Q: What does ML-HSE06 give for Ba6Hg8As7P12Ru [Fdd2]?
A: The estimated E_gap is 0.23 eV.

Q: What does ML-r²SCAN and r²SCAN+rVV10 give for PbGeTeO6 [P312]?
A: The static εr is 17.4.